Surrogate-model predictions

Compound	Space group	Case	Functional	Result
monoclinic HfO2	P21/c	Sr on the Hf sublattice directly beside the Fe interstitial	ML-predicted HSE06	energy gain upon Sr_Hf(-2) + Fe_i(+3) → Sr_Hf–Fe_i(+1) 1.96 eV
beta-Ga2O3	C2/m	complex of As on the O site and a vacant Ga site	ML-HSE06	pair binding energy at total charge +1 6.02 eV
4H-SiC	-	Bi incorporated on the Si sublattice complexed with vanadium incorporated on the Si sublattice	estimated HSE06	pair binding energy for (Bi_Si–vanadium_Si)^× formed from Bi_Si^• + vanadium_Si′ (energy released on pairing) 0.66 eV
α-quartz GeO2	-	Hf on the Ge site next to W in place of one Ge atom	estimated HSE06	fixed-charge binding energy for Hf_Ge(0) + W_Ge(0) → Hf_Ge–W_Ge(0) 0.31 eV
β-Si3N4	-	vacancy left by a missing Si atom with one Ta atom in place of a host Si atom as its nearest neighbour	surrogate HSE06	binding energy (positive if they attract) (between neutral defects) 4.58 eV
Si-I	-	Re on Si's site next to interstitial Si	surrogate HSE06	binding energy of the pair in charge state +1 2.23 eV
wurtzite AlN	-	interstitial H directly beside interstitial N	estimated HSE06	reaction energy gain for H_i(+1) + N_i(0) → H_i–N_i(+1) 1.19 eV
wurtzite GaN	-	vacancy of Ga next to interstitial N	ML-predicted HSE06	binding energy of the complex formed via v_Ga(-2) + N_i(+1) → v_Ga–N_i(-1) 3.82 eV
zinc-blende SiGe	-	complex of the Si vacancy and an extra, interstitial N atom, an ordered alloy	surrogate HSE06	stabilization energy of the pair in v_Si(-1) + N_i(0) → v_Si–N_i(-1) 1.78 eV
monoclinic ZrO2	P21/c	Sr_Zr substitution paired with interstitial manganese	estimated HSE06	pair binding energy (Sr_Zr(-2) + Mn_i(+3) → Sr_Zr–Mn_i(+1)) 1.73 eV
germanium	-	Lu on Ge's site next to interstitial Cr	ML-estimated HSE06	binding energy at E_F = the valence band's top 1.01 eV
hexagonal BN	-	Zr on B's site next to a vacancy of N	surrogate HSE06	energy released by the reaction Zr_B(+1) + v_N(+1) → Zr_B–v_N(+2) 1.28 eV